Estimates, from a fitted model

Columns: ML-estimated bulk modulus [gigapascals]; ML-estimated shear modulus [GPa]
CrC0.097N0.873 is 280 175
Er3Be is 51 28.9
KAlGe2O6 is 80 49.9
Mg0.99Mn0.01O2H2 is 41 36.9
MgAl2Se4 is 44 22.5
NdHf2 is 67 30.6
MgBaPb (P63/mmc, No. 194) is 30 19.4
Gd2Rh12As7 is 170 64